Surrogate-model predictions

Within estimated r2SCAN+rVV10, I4/mmm TiGa3(001) on Cmcm Pd3S(110) is found to have an ideal work of separation of 3.14 J/m2.

Within estimated r2SCAN+rVV10, Ag3Sn(100) [Pmmn]/MgO(100) [Fm-3m] (remark: this method failed a lab check: work of separation) is found to have an ideal work of separation of 0.58 J/m2.

Within estimated r2SCAN+rVV10, BaNb7O9(001) [P4/mmm]/TaB(010) [Cmcm] is found to have an ideal work of separation of 2.26 J/m2.

Within estimated r2SCAN+rVV10, Pm-3m LaPb3(110) on F-43m BN(110) (remark: this method failed a lab check: work of separation) is found to have an ideal work of separation of 1.02 J/m2.

Within estimated r2SCAN+rVV10, P63/mcm Ti5Si3(10-10) on P63/mmc WB2(0001) is found to have an ideal work of separation of 5.34 J/m2.

Ti3SiC2(0001) [P6_3/mmc]/Nb6C5(11-1) [C2/m] was studied in estimated r2SCAN+rVV10, where its ideal work of separation equals 4.05 J/m2.

Within estimated r2SCAN+rVV10, Cmcm TaB(001) on Pnma BaH2(001) (remark: this method failed a lab check: work of separation) is found to have an ideal work of separation of 1.53 J/m2.

Within estimated r2SCAN+rVV10, HfSiS(001) [P4/nmm]/PdGa(111) [P2_13] is found to have an ideal work of separation of 1.13 J/m2.

Within estimated r2SCAN+rVV10, Au(111) on top of LiF(110) (rock salt type) (remark: this method failed a lab check: a work of adhesion's change between two substrates) is found to have an ideal work of separation of 0.45 J/m2.

Within estimated r2SCAN+rVV10, I-42d CuAlTe2(110) on F-43m TiCoSb(110) is found to have an ideal work of separation of 2.03 J/m2.

Within estimated r2SCAN+rVV10, CaZrO3(010) [Pnma]/CaF2(110) [Fm-3m] is found to have an ideal work of separation of 1.23 J/m2.

Co2Al9(101) [P2_1/c]/Au(100) [Fm-3m] was studied in estimated r2SCAN+rVV10, where its ideal work of separation equals 2.94 J/m2.

Li(100) [Im-3m]/Ir2Si(100) [Pnma] was studied in estimated r2SCAN+rVV10, where its ideal work of separation equals 3.33 J/m2.

Within estimated r2SCAN+rVV10, Pnma Ni2Si(001) on Pm-3n V3Sb(100) is found to have an ideal work of separation of 4.17 J/m2.

Within estimated r2SCAN+rVV10, Ac(111) [Fm-3m]/Co2MnSn(110) [Fm-3m] is found to have an ideal work of separation of 2.47 J/m2.

Within estimated r2SCAN+rVV10, Ni(001) on SrHfO3(001) (orthorhombic perovskite structure) (remark: this method failed a lab check: a work of adhesion's change between two substrates) is found to have an ideal work of separation of 1.78 J/m2.

CoAl(100) [Pm-3m]/AgAlSe2(110) [I-42d] was studied in estimated r2SCAN+rVV10 (remark: this method failed a lab check: work of separation), where its ideal work of separation equals 2.98 J/m2.

Within estimated r2SCAN+rVV10, HfO2(111) [Fm-3m]/PbS(100) [Fm-3m] is found to have an ideal work of separation of 0.53 J/m2.

Ir(001) on Si-ended Mo5Si3(110) (W5Si3 structure) was studied in estimated r2SCAN+rVV10 (remark: this method has passed no lab check, and failed one on pairs that react), where its ideal work of separation equals 4.83 J/m2.

P63/mmc Be(0001) on Fm-3m NbC(100) was studied in estimated r2SCAN+rVV10, where its ideal work of separation equals 2.16 J/m2.

PrPt2(100) [Fd-3m]/LaMg(100) [Pm-3m] was studied in estimated r2SCAN+rVV10, where its ideal work of separation equals 3.03 J/m2.

Within estimated r2SCAN+rVV10, Ta2N(10-10) [P-31m]/NbP(103) [I4_1md] is found to have an ideal work of separation of 3.39 J/m2.

Within estimated r2SCAN+rVV10, Dy(10-10) [P6_3/mmc]/SrRuO3(010) [Pnma] is found to have an ideal work of separation of 5.12 J/m2.

Within estimated r2SCAN+rVV10, TiSi2(010) [Cmcm]/SrHg(100) [Pm-3m] is found to have an ideal work of separation of 1.9 J/m2.

Within estimated r2SCAN+rVV10, I-43d Y2C3(110) on Fddd TiSi2(001) is found to have an ideal work of separation of 2.24 J/m2.

Within estimated r2SCAN+rVV10, Ni2Si(001) [Pnma]/SnNb2O6(100) [C2/c] (remark: this method failed a lab check: work of separation) is found to have an ideal work of separation of 1.22 J/m2.

I-42d SiO2(001) on I4/mmm CaO2(001) was studied in estimated r2SCAN+rVV10, where its ideal work of separation equals 0.95 J/m2.

BaTe3(001) [P-42_1m]/Ag2ZnSnS4(001) [I-42m] was studied in estimated r2SCAN+rVV10, where its ideal work of separation equals 0.4 J/m2.

MnIr(110) [P4/mmm]/Hf2S(10-12) [P6_3/mmc] was studied in estimated r2SCAN+rVV10, where its ideal work of separation equals 3.98 J/m2.

LaRu2(111) [Fd-3m]/ZrMo2(111) [Fd-3m] was studied in estimated r2SCAN+rVV10, where its ideal work of separation equals 4.81 J/m2.

LaNi2(110) [Fd-3m]/LiTl(110) [Pm-3m] was studied in estimated r2SCAN+rVV10, where its ideal work of separation equals 1.69 J/m2.

Within estimated r2SCAN+rVV10, Mg(0001) on top of LiCl(110) (rock salt type) (remark: this method failed a lab check: a work of adhesion's change between two substrates) is found to have an ideal work of separation of 0.3 J/m2.